{"compound": "CrSbMo7As7", "space_group": "I-4, No. 82", "system": "(110) slab", "method": "ML-RPBE", "adsorption energy of OH calculated with the RPBE functional [eV]": -0.21}
{"compound": "Y2Mg5Al4Zn2Ir3", "space_group": "Pnma", "system": "(210) surface", "method": "ML-DFT (r2SCAN)", "meta-GGA (r2SCAN) adsorption energy for *O [eV]": -2.35}
{"compound": "manganese gallium iron germanide Mn3Ga12Fe9Ge", "space_group": "I4/mmm, No. 139", "system": "(001) slab", "method": "ML-RPBE", "adsorption energy of CO calculated with the RPBE functional [eV]": -0.83}
{"compound": "Ca5Si3O11", "space_group": "P-1, No. 2", "system": "(01-1) slab", "method": "ML-RPBE", "N adsorption energy (RPBE) [eV]": 2.24}